| Compound | Space group | Case | Theory | Remark | Result |
|---|---|---|---|---|---|
| Na2Th2ScP2BrO3 | C2/m, no. 12 | - | ML-r²SCAN | - | ε_s 22 |
| Co2CdO4 | I41/a | - | ML-r²SCAN | without LO-TO splitting | highest-frequency Γ mode without LO–TO splitting 680 cm-1 |
| Al0.3125Ga0.6875As0.25Sb0.75/In0.0625Al0.6875Ga0.25As0.1875Sb0.8125 on GaSb(001) | - | - | ML-HSE06 with spin–orbit coupling | this method failed a lab check | valence band offset of the first layer with respect to the second layer 0.2 eV |
| non-crystalline silicon aluminum titanium oxynitride (Al/(Si+Al+Ti) = 0.32, Ti/(Si+Al+Ti) = 0.13, N/(N+O) = 0.11) | - | - | ML-r2SCAN+rVV10 | a learned potential made the glass | formation energy -2.8 eV atom⁻¹ |
| AlAs/Zn0.9375Mg0.0625Se on AlAs(110) | - | - | ML-HSE06 with spin–orbit coupling | this method failed a lab check | conduction band offset of the second layer with respect to the first layer -0.2 eV |
| TmAlNb4(0001) | P-3m1, no. 164 | - | ML-GGA-PBEsol | - | specific surface energy 1.9 J/m² |
| Cd3TiO5(100) | P4/nmm, no. 129 | from the bulk band edges | ML-HSE | - | ionization energy 6.3 eV |
| amorphous B0.9Tb0.1O1.5 on Ge | - | - | ML-r2SCAN with hybrid band edges | a learned potential made the glass; this method failed a lab check; 4f levels left out | conduction band offset of the insulator with respect to the semiconductor 4.6 eV |